# A fitted model's guesses for possibly hypothetical materials

formula & symmetry & case & functional & remark & ΔH$_{f}$ (E$_{F}$ = E$_{VBM}$ + E$_{g}$/2) [eV] \\
\hline
K$_{2}$Th$_{2}$S$_{5}$ & Cmce, #64 & F incorporated on the S sublattice, growth conditions giving the lowest defect formation energy & ML-r2SCAN+rVV10 with HSE06 band edges & further charges may be stable & -0.3 \\
IrSbSe4 & P41212 & S on Se's site, in the growth that favours it most & ML-r2SCAN+rVV10 with HSE06 band edges & further charges may be stable & 0.1 \\
barium stannate & Pm$\bar{3}$m, #221 & O-site vacancy, growth conditions giving the lowest defect formation energy & ML-r2SCAN with HSE06 band edges & further charges may be stable & -1.2 \\
Ge$_{7}$S$_{8}$ & P$\bar{1}$, #2 & interstitial S, growth conditions giving the lowest defect formation energy & ML-r2SCAN+rVV10 with HSE06 band edges & further charges may be stable & 1.6 \\
CaAs$_{2}$O$_{6}$ & P$\bar{3}$1m, #162 & H in an interstitial position, growth conditions giving the lowest defect formation energy & ML-r2SCAN with HSE06 band edges & further charges may be stable & 0.5 \\
BS & R-3m & I on S's site, in the growth that favours it most & ML-r2SCAN+rVV10 with HSE06 band edges & further charges may be stable & 4.0 \\
Sr$_{6}$Y$_{2}$Al$_{4}$O$_{15}$ & C2, #5 & Mn incorporated on the Y sublattice, growth conditions giving the lowest defect formation energy & ML-r2SCAN with HSE06 band edges & further charges may be stable & 1.0 \\
zinc metavanadate & C2/m, #12 & O-site vacancy, growth conditions giving the lowest defect formation energy & ML-r2SCAN with HSE06 band edges & further charges may be stable & 0.2 \\